Values estimated by a neural network for known or invented materials (not first-principles results).

According to an ML model of the study of adsorption in HSE06 (starting from r²SCAN's structures), the (1 1 0) facet of Li2Sr2Zn15 (#62) has an O adsorption energy (HSE06) of -1.1 eV.
At the ML-r2SCAN meta-GGA level, the (1 1 0) facet of Nb3Si (#86) shows an E_ads(S) from r2SCAN of -3.0 eV.
At the ML model of the study of adsorption in HSE06 (starting from r²SCAN's structures) level, the (11-20) facet of LiNbMoB6 (#160) shows a H adsorption energy (HSE06) of -1.1 eV.
At the ML-RPBE level, the (0 0 1) facet of Sr18Zn14As21IrAu15 (#120) shows an adsorption energy of atomic sulfur at the GGA-RPBE level of -0.8 eV.
According to ML-r2SCAN meta-GGA, the (100) surface of Ta6GaBi (Pm-3) has an E_ads(H) from r2SCAN of -1.0 eV.
According to an ML model of the study of adsorption in HSE06 (starting from r²SCAN+rVV10's structures), the (1 0 0) facet of PbSc2Se4 (#122) has an O adsorption energy (HSE06) of 0.7 eV.
According to an ML model of the study of adsorption in HSE06 (starting from r²SCAN's structures), the (110) surface of Ni2Pd7Pt10 (Pmc21) has a H adsorption energy (HSE06) of -0.7 eV.
According to ML-RPBE, the (1 0 2) facet of Cu3SbS4 (#121) has an adsorption energy of atomic hydrogen at the GGA-RPBE level of -0.4 eV.
At the ML model of the study of adsorption in HSE06+D4 (starting from r²SCAN's structures) level, the (101) surface of Ca2Al (Pnma) shows a H adsorption energy (HSE06+D4) of -0.9 eV.
According to ML-RPBE, the (0 0 1) facet of NaYIrO4 (#38) has an adsorption energy of OOH calculated with the RPBE functional of 3.8 eV.
At the ML model of the study of adsorption in HSE06 (starting from r²SCAN's structures) level, the (1 1 0) facet of Sc6PtAu5 (#71) shows a H adsorption energy (HSE06) of -0.7 eV.
At the ML model of the study of adsorption in HSE06 (starting from r²SCAN's structures) level, the (0 0 1) facet of Mg2AlB6 (#55) shows a Cl adsorption energy (HSE06) of -2.3 eV.
At the ML-RPBE level, the (10-10) surface of HfTi3N4 (P63/mmc) shows an adsorption energy of atomic sulfur at the GGA-RPBE level of -2.3 eV.
At the ML model of the study of adsorption in HSE06+D4 (starting from r²SCAN+rVV10's structures) level, the (0 1 0) facet of cadmium metatitanate (CdTiO3) (#38) shows an E_ads of CO (HSE06+D4) of -0.6 eV.
According to an ML model of the study of adsorption in HSE06+D4 (starting from r²SCAN's structures), the (10-10) facet of TmY5 (#189) has an E_ads of H2O (HSE06+D4) of -1.2 eV.
According to ML-RPBE, the (0 1 0) facet of SmAlO2(O2) (#8) has an adsorption energy of atomic carbon at the GGA-RPBE level of 3.9 eV.
According to ML-r2SCAN meta-GGA, the (0 0 1) facet of La3RhTe2 (#139) has a ΔE_OH* (r2SCAN) of -1.4 eV.
According to ML-r2SCAN meta-GGA, the (0 0 1) facet of Y4PdAg3 (#123) has an E_ads(O) from r2SCAN of -3.1 eV.
According to an ML model of the study of adsorption in HSE06 (starting from r²SCAN+rVV10's structures), the (0 1 1) facet of BaIn2Te2O2 (#66) has an O adsorption energy (HSE06) of 1.9 eV.
According to ML-RPBE, the (20-21) surface of Mo32OS63 (P3m1) has an adsorption energy of atomic carbon at the GGA-RPBE level of 3.1 eV.
According to ML-r2SCAN meta-GGA, the (001) surface of Ca2Sn6AsP3 (C2/m) has a ΔE_COOH* (r2SCAN) of -0.5 eV.
At the ML-RPBE level, the (010) surface of Ca3Ir11 (Immm) shows an adsorption energy of atomic nitrogen at the GGA-RPBE level of -0.6 eV.
According to ML-r2SCAN meta-GGA, the (0001) facet of CoAu4Ti4Te (#156) has an E_ads(H) from r2SCAN of 0.0 eV.
At the ML model of the study of adsorption in HSE06 (starting from r²SCAN+rVV10's structures) level, the (10-11) facet of NdHf3Si4 (#164) shows an adsorption energy E_ads of CO calculated with the HSE06 hybrid functional of -1.6 eV.